Calculated results with some random noise added

{"compound": "CdTe", "space_group": "F-43m", "system": "W migration by the interstitial mechanism, zinc-blende, charge +1, unpaired electrons: 3", "method": "approximate DFT (r2SCAN)", "remark": "The search reached its limit of time before it had tried every likely hop, so a lower path is likelier than usual; If the spin changes on the way, to 5 unpaired electrons, the barrier in r2SCAN could be as low as 0.75 eV", "3D migration energy barrier E_m [eV]": 0.86}
{"compound": "O3 Sr1 Ti1", "space_group": "I4/mcm", "system": "interstitial manganese (Mnᵢ) diffusion, tetragonal, charge state +2, unpaired electrons: 3", "method": "approximate DFT (r2SCAN)", "remark": "If the spin changes on the way, to 5 unpaired electrons, the barrier in r2SCAN in the smaller cell could be as low as 1.53 eV", "3D migration energy barrier E_m [eV]": 1.78}
{"compound": "Hf1 O2", "space_group": "Pca2₁", "system": "interstitial vanadium diffusion, polar orthorhombic, charge state +5", "method": "approximate DFT (r2SCAN)", "ΔE_m ([0 0 1] direction) [eV]": 2.29}
{"compound": "C1 Si1", "space_group": "P6₃mc", "system": "interstitial gold (Auᵢ) diffusion, 4H, charge state +1", "method": "approximate DFT (r2SCAN)", "migration energy barrier E_m parallel to the (0 0 1) plane [eV]": 0.58}
{"compound": "O2 Zr1", "space_group": "P2₁/c", "system": "interstitial chlorine (Clᵢ) diffusion, monoclinic, charge state -1", "method": "approximate hybrid DFT (HSE06)", "remark": "The r2SCAN search in 240 sites also met a path whose top is at only about 1.1 eV", "migration energy barrier E_m parallel to the (1 0 0) plane [eV]": 1.95}
{"compound": "Mo1 S2", "space_group": "P6₃/mmc", "system": "interstitial magnesium (Mgᵢ) diffusion, bulk 2H, charge state +2", "method": "approximate hybrid DFT (HSE06)", "migration energy barrier E_m parallel to the (0 0 1) plane [eV]": 0.68}
{"compound": "O2 Ti1", "space_group": "P4₂/mnm", "system": "diffusion of the Zr_Ti-V_Ti complex, rutile, charge state -4", "method": "approximate DFT (r2SCAN)", "ΔE_m ([0 0 1] direction) [eV]": 1.95}
{"compound": "Al1 La1 O3", "space_group": "R3̄c", "system": "interstitial zirconium (Zrᵢ) diffusion, rhombohedral, charge state +2, unpaired electrons: 2", "method": "approximate DFT (r2SCAN)", "remark": "In HSE06 the form with 0 unpaired electrons is 0.20 eV lower, and its own barrier is 2.22 eV", "3D migration energy barrier E_m [eV]": 1.68}
{"compound": "Nb", "space_group": "Im-3m", "system": "N migration by the interstitial mechanism, bcc", "method": "approximate DFT (r2SCAN)", "3D migration energy barrier E_m [eV]": 1.76}
{"compound": "In2 O3", "space_group": "Ia3̄", "system": "interstitial boron (Bᵢ) diffusion, bixbyite, charge state +3", "method": "approximate hybrid DFT (HSE06)", "3D migration energy barrier E_m [eV]": 1.82}
{"compound": "Be1 O1", "space_group": "P6₃mc", "system": "diffusion of the Cl_O-V_O complex, wurtzite, charge state +1", "method": "approximate DFT (r2SCAN)", "remark": "At the highest saddle the closed shell isn't the lowest electronic state", "migration energy barrier E_m parallel to the (0 0 1) plane [eV]": 5.29}
{"compound": "Ga2O3", "space_group": "C2/m", "system": "Ta migration by the interstitial mechanism, β-phase, charge +5", "method": "approximate DFT (r2SCAN)", "remark": "In r2SCAN a form with the displaced host atom further from the guest, or the host further rearranged, lies up to 0.3 eV below the lowest compact form; The r2SCAN search in 240 sites also met a path whose top is at only about 1.6 eV", "ΔE_m ([0 1 0] direction) [eV]": 1.69}
{"compound": "O3 Y2", "space_group": "Ia3̄", "system": "interstitial fluorine (Fᵢ) diffusion, bixbyite, charge state -1", "method": "approximate DFT (r2SCAN)", "3D migration energy barrier E_m [eV]": 1.91}
{"compound": "O2 Sn1", "space_group": "P4₂/mnm", "system": "interstitial ruthenium (Ruᵢ) diffusion, rutile, charge state +2", "method": "approximate hybrid DFT (HSE06)", "remark": "At the highest saddle the closed shell isn't the lowest electronic state; If the spin changes on the way, to 2 unpaired electrons, the barrier in r2SCAN could be as low as 1.88 eV", "3D migration energy barrier E_m [eV]": 2.6}